ML estimates for known or invented materials (not calculations)

Calculations on NaPa2BiPS8 (space group P-1) with ML-HSE06 yield an estimated energy gap of 1.61 eV.